Estimated by a model fitted to DFT

Q: What does surrogate HSE06 give for the Y_Hf-Li_i pair in monoclinic HfO2?
A: The binding energy evaluated at mid-gap is 0.32 eV.

Q: What does surrogate HSE06 give for the nearest-neighbour pair of Na on the Ga sublattice and a vacant O site in monoclinic Ga2O3?
A: The defect-pair binding energy for Na_Ga(-2) + v_O(0) → Na_Ga–v_O(-2) is 0.73 eV.

Q: What does ML-predicted HSE06 give for N at an interstitial site as a nearest neighbour of the Ni_i defect in wurtzite GaN in P63mc?
A: The binding energy (positive if they attract) (N_i(0) + Ni_i(0) → N_i–Ni_i(0)) is 0.95 eV.

Q: What does ML-estimated HSE06 give for a C_i interstitial paired with a Ni_i interstitial in silicon?
A: The binding energy (positive if they attract) (between neutral defects) is 0.88 eV.

Task: estimate the ML-estimated HSE06 result for the first-neighbour pair formed by substitutional P on the C site and Sn substituting for Si in 4H-SiC.
Answer: complex binding energy for total charge +1 -0.24 eV

Q: What does ML-predicted HSE06 give for Br on Sb's site next to Nb on Ga's site in zinc-blende GaSb in F-43m?
A: The binding energy (positive if they attract) (Br_Sb(+2) + Nb_Ga(0) → Br_Sb–Nb_Ga(+2)) is 0.34 eV.

Q: What does ML-HSE06 give for Y on Mg's site next to interstitial H in rock-salt MgO?
A: The binding energy (positive if they attract) (between neutral defects) is 3.34 eV.

Q: What does ML-estimated HSE06 give for a Sr atom occupying a W site paired with an extra, interstitial C atom in bulk 2H-WSe2?
A: The binding energy of the pair in charge state +1 is 1.77 eV.

Task: estimate the estimated HSE06 result for the Fe_Ti substitutional defect paired with a vacancy left by a missing O atom at nearest-neighbour distance in rutile TiO2.
Answer: binding energy (positive if they attract) (Fe_Ti(+1) + v_O(+2) → Fe_Ti–v_O(+3)) 0.09 eV

Q: What does ML-predicted HSE06 give for Sc occupying one Ca site immediately neighbouring the W-on-Ca substitution in CaF2 in Fm-3m?
A: The complex binding energy for total charge +2 is -0.16 eV.

Q: What does ML-predicted HSE06 give for Te on Ge's site next to interstitial H in diamond-cubic Ge?
A: The complex binding energy with E_F at the conduction band's bottom is 1.3 eV.

Q: What does estimated HSE06 give for the Mn_Al-C_i pair in wurtzite AlN?
A: The energy released by the reaction Mn_Al(-1) + C_i(-2) → Mn_Al–C_i(-3) is -0.54 eV.